# Estimates from a network trained on simulations for possibly hypothetical materials (not simulated directly)

ML-r²SCAN+rVV10 run on tetragonal ordered Mg₀.₅Cd₀.₅S (I4₁/amd), (110) surface plane finished: ionisation energy = 5.5 eV